Neither calculated nor measured, every value below is a machine-learned model's estimate of what the named method would find. Some random noise has been added.

At the surrogate r2SCAN+rVV10 level, the work of separation (relaxed, with the impurity staying on whichever surface gives the lower energy) for the TiN(001)/MnP-type NiGe(210) interface after the addition of 1.1e15 atoms/cm² of H (remark: this method has passed no lab check, and failed one on pairs that react) is about 0.73 J/m2.
Next is Cu(001) on Mo2C(111) (ζ-Fe2N structure) with 4.1e14 Cl atoms per square centimetre between them (remark: not checked against measurements), where surrogate r2SCAN puts the relaxed work of separation (impurity left on the energetically preferred surface) at about 0.51 J/m².
Question: For the interface between Nb(110) and Ta-ended TaN(0001) (tungsten carbide structure) containing 11.4 N atoms per square nanometre (remark: this method has passed no lab check, and failed one on pairs that react), what is the relaxed separation energy per unit area in surrogate r2SCAN+rVV10? Answer: 5.0 J/m2.
When the TiAl(101)/BeAl2O4(101) (olivine structure) junction incorporating F at a coverage of 0.56 ML (remark: this method failed a lab check: a work of adhesion's change between two substrates) is treated with surrogate r2SCAN+rVV10, the work of separation is 1.07 J/m2.
Modelling an interface holding 3.8 atoms/nm² of C between CuAu(101) and Ta2C(01-11) (anti-CdI2 structure) (remark: this method has passed no lab check, and failed one on pairs that react) with surrogate r2SCAN+rVV10, one finds that the work of separation is 2.96 J/m².
Modelling an overlayer of Al(001) on LiF(001) (rock salt structure) with a sheet density of 1.1e15 H atoms per cm² at the buried interface (remark: not checked against measurements) with surrogate r2SCAN, one finds that the relaxed work of separation is about 0.3 J/m².
System: an overlayer of Cr(110) on α-MoB-type WB(112) with 13.0 atoms/nm² of Cl at the buried interface (remark: not checked against measurements); functional: surrogate r2SCAN; relaxed separation energy per unit area: about 0.5 J/m2.
Density functional theory with surrogate r2SCAN puts the work of separation after relaxation for the Bi(0001)/NbO(110) (niobium monoxide structure) junction incorporating an amount of Cl equivalent to 1.67 ML (remark: not checked against measurements) at 0.1 J/m2.
For the relaxed work of separation for the NiAl(110)/WB(110) (α-MoB structure) boundary decorated with B at a dose of 8.9e14 cm^-2 (remark: not checked against measurements), the surrogate r2SCAN value is 2.78 J/m2.
We report the surrogate r2SCAN+rVV10 relaxed interfacial work of separation for trigonal boria-type B2O3(01-11) coated with Cu(111), with B at 9.0 atoms per nm² at the boundary (remark: this method failed a lab check: a work of adhesion's change between two substrates) as 0.43 J/m².
Note on RuSi(110) (caesium chloride structure) covered first with B impurities at 4.8e14 cm⁻² and then with Os(0001) (remark: not checked against measurements): impurity-modified work of separation with surrogate r2SCAN is 3.7 J/m².
